Surrogate-model predictions

At the surrogate r²SCAN+rVV10 level, C2/m ZnV2O6(10-1) on I41/amd TaBO4(110) shows a work of separation of 0.7 J/m².

According to surrogate r²SCAN+rVV10, Sc(0001) bonded to diamond-type C(110) (remark: this method failed its lab check) has a work of separation of 5.3 J/m².

At the surrogate r²SCAN+rVV10 level, cubic Pb(100) deposited on trigonal La2O2S(01-11) (remark: this method failed a lab check: work of separation) shows a work of separation of 0.5 J/m².

At the surrogate r²SCAN+rVV10 level, cubic NiO(100) deposited on rhombohedral GeTe(11-20) shows a work of separation of 0.8 J/m².

According to surrogate r²SCAN+rVV10, hexagonal Ru2B3(10-11) deposited on tetragonal FePt(001) has a work of separation of 5.1 J/m².

At the surrogate r²SCAN+rVV10 level, hexagonal ZrTe(10-10) deposited on hexagonal MoC(10-10) shows a work of separation of 0.7 J/m².

At the surrogate r²SCAN+rVV10 level, hexagonal SrPd5(10-10) deposited on rhombohedral CaSnO3(01-12) (remark: this method failed a lab check: work of separation) shows a work of separation of 1.4 J/m².

According to surrogate r²SCAN+rVV10, cubic ZrMo2(111) deposited on orthorhombic IrSi(010) has a work of separation of 4.9 J/m².

At the surrogate r²SCAN+rVV10 level, tetragonal Ti2N(110) deposited on hexagonal Tm(10-10) shows a work of separation of 2.9 J/m².

At the surrogate r²SCAN+rVV10 level, cubic GaSb(100) deposited on hexagonal Na3As(0001) shows a work of separation of 0.9 J/m².

At the surrogate r²SCAN+rVV10 level, Pm-3m LuPd(100) on Ibam Ti6Ge5(010) shows a work of separation of 2.9 J/m².

At the surrogate r²SCAN+rVV10 level, orthorhombic ZrSi(001) deposited on orthorhombic ZrGe(001) shows a work of separation of 2.2 J/m².

According to surrogate r²SCAN+rVV10, orthorhombic SrN6(011) deposited on orthorhombic SiB3(010) has a work of separation of 1.5 J/m².

According to surrogate r²SCAN+rVV10, hexagonal Ti3AlC2(0001) deposited on hexagonal LaGa2(0001) has a work of separation of 3.6 J/m².

At the surrogate r²SCAN+rVV10 level, tetragonal Mn2Au(001) deposited on cubic ScSb(100) shows a work of separation of 1.8 J/m².

At the surrogate r²SCAN+rVV10 level, Cmcm TiSi2(001) on Pm-3m NiAl(110) shows a work of separation of 2.7 J/m².